Estimates for ideal, clean interfaces

[estimated r2SCAN+rVV10] hexagonal Co(10-11)/cubic CsAu(110) (remark: this method failed a lab check: work of separation): ideal work of separation = 1.29 J m⁻²